Ca2TiO4 (Pnma, orthorhombic), Cl dopant on an O site (Cl_O)
functional: ML-HSE06
remark: further charges may be stable
transition level above valence band (0/-1): 5.54 eV

BeMg3Se4 (P-4m2, tetragonal), Se-on-Be antisite (Se_Be)
functional: ML-DD-RSH-CAM
remark: further charges may be stable
transition level above valence band (0/-1): 2.59 eV